crystal  symmetry  case  method  remark  result
amorphous Si56H44 at 2.102 g/cm³  -  -  ML-r2SCAN+rVV10  a learned potential made the glass  modulus of elasticity 76 GPa
CuGaP₂Se₆  P3̄1c  Sb_Se  ML-r2SCAN+rVV10 with HSE06 band edges  further charges may be stable  (0/+1) defect level above the top of the valence band 0.5 eV
Rb₂PtC₂(101̄0) with a HgCdTe₂(100) [zincblende (110)] overlayer  -  -  ML-r2SCAN+rVV10 with HSE06 band edges  -  valence band step from the substrate to the film -1.0 eV
Th4GeSe3  Cmmm  -  ML-r2SCAN meta-GGA  -  ρ(300 K) 27 micro-ohm cm
Y₂O₃  P4̄2₁c  v_Y migration, ion charge: 3, path: the easiest  ML-r2SCAN on a learned potential's paths  -  diffusion energy barrier 2.1 eV
amorphous Zr40Hf38Ti22 oxide  -  -  ML-r2SCAN+rVV10  a learned potential made the glass  ΔEf -3.6 eV per atom
Cd6AuSr  P-6m2  -  ML-r2SCAN meta-GGA  -  estimated Eg 0.0 eV
amorphous Si47Al26Sc16La11 oxynitride with 5% N  -  -  an ML model of a learned potential  -  volumetric mass density 3.2 g/cm³
Li13Sn5  Immm  -  ML-r2SCAN meta-GGA  -  ΔHf -0.4 eV per atom
amorphous 49.4HfO₂-17.6Ta₂O₅-20TiO₂-12.9SiO₂ (mol%)  -  -  ML-r2SCAN meta-GGA  a learned potential made the glass  total dielectric constant (electronic + ionic) 17
Sb  C2/m  dilute Y solute  ML-r2SCAN+rVV10  -  E_sol relative to the pure solute element -1.4 eV
BaZrWN₄  P2₁/m  -  ML-HSE06 hybrid DFT  -  estimated Eg 3.0 eV
TaB contact on Ge(001)  -  -  ML-r2SCAN with HSE06 band edges  this method failed a lab check  barrier height ΦBn 0.6 eV
MnCr2Sb2(PO4)6  R-3  -  ML-r2SCAN+U and HSE06  -  εs 7
Fr₂MgZrSe₄  P2/m  -  ML-r2SCAN+rVV10  -  mh* 0.7 m₀
Sr(001) on CaF2(110) (fluorite structure)  -  -  ML-r2SCAN+rVV10 with HSE06 band edges  -  barrier height ΦBn 1.7 eV
Fe2TaGa  Fm-3m  Ga migration by the vacancy mechanism, charge: 2, path: the easiest  ML-r2SCAN on a learned potential's paths  -  diffusion energy barrier 1.9 eV
F₇S₄  P2₁2₁2  (001)-oriented surface  an ML model of the study of adsorption in HSE06+D4 (starting from r2SCAN's structures)  -  CH₃ adsorption energy (HSE06+D4) 0.9 eV
In0.3125Ga0.6875P/Si0.75Ge0.25 on GaAs(001)  -  -  ML-HSE06 + spin-orbit coupling  this method failed a lab check  valence band step from the second layer to the first layer -0.4 eV
GePd₃  Fm3̄m  Pd_Ge + Ge_Pd antisite pair, charge: 0  ML-r2SCAN meta-GGA  -  formation energy of a close antisite pair 1.5 eV
amorphous 80ZrO₂·11BaO·9TiO₂  -  -  ML-r2SCAN+rVV10  a learned potential made the glass  volumetric mass density 5.3 g/cm³
SrHfSnS₅  Pbam  -  ML-r2SCAN meta-GGA  -  ΔHf -1.5 eV per atom
SrMg2Hf9N12  R-3m  -  ML-r2SCAN meta-GGA  -  ΔHf -1.8 eV per atom
ScF₃  Fd3̄m  -  ML-r2SCAN+U  -  mh* 5 m₀
Pt4Y3Sn2  C2/m  -  ML-r2SCAN meta-GGA  -  Drude plasma frequency 3.6 eV
Zr₅Ru₃  P4/ncc  v_Ru[0], ruthenium-rich environment  ML-r2SCAN meta-GGA  -  E_form 2.3 eV
Ta₃Lu₂  P4/mbm  (201)-oriented surface  ML-r2SCAN meta-GGA  -  vacuum work function 3.5 eV
SnP  Pmma  (012)-oriented surface  ML-r2SCAN meta-GGA  -  surface energy 0.4 J/m2
Mg4Mn4Al49Ga7  R-3m  Mg and Al on each other's sites, charge: 0  ML-r2SCAN meta-GGA  -  formation energy of a close antisite pair -0.1 eV
a-Al₂O₃ covered by largely disordered CaNi, with 2 interfacial O atoms per nm²  -  -  ML-r2SCAN meta-GGA  a learned potential made the glass  unrelaxed work of separation 3.1 J/m2
CdAs₁₂At₂Ru₃  P1̄  -  ML-r2SCAN meta-GGA  without LO-TO splitting  highest Γ-point phonon frequency 287 1/cm
a-HfO₂ covered by largely disordered NiTi  -  -  ML-r2SCAN meta-GGA  a learned potential made the glass; this method failed a lab check  effective work function (EWF) 3.7 eV